Values estimated by a neural network (not first-principles results).

Task: estimate the ML-DFT-r2SCAN result for ZnCo2F9 [C2].
Answer: predicted Eg 0.89 eV

Q: What does ML-DFT-r2SCAN give for Ir5RhAg4 [P4/mmm]?
A: The predicted Eg is 0.00 eV.

Q: What does ML-r2SCAN+U give for Ca2Mg2Mn2O7 [Cmce]?
A: The predicted Eg is 2.21 eV.

Q: What does ML-DFT-r2SCAN give for Ca2La11PoO8 [Immm]?
A: The predicted Eg is 0.00 eV.